Estimates, from a fitted model

# ML-estimated band gap [eV]; ML-estimated polycrystalline bulk modulus [GPa]
CrBi2Br2O11: 2.68, 43.0
Ge1 O1 Pt1: 1.24, 219
Cs1 In1 O2: 3.49, 64
Ag1 Bi1 O2: 2.15, 63
Na₁.₀₁Cr₀.₉₉Ti₀.₉₉O₄: 2.11, 120
K₁.₈₄Na₀.₁₆GeO₃: 4.78, 47.0
Cu₂GeS₂.₃₃Se₀.₆₇: 1.53, 76
SmSeBr: 2.57, 28.9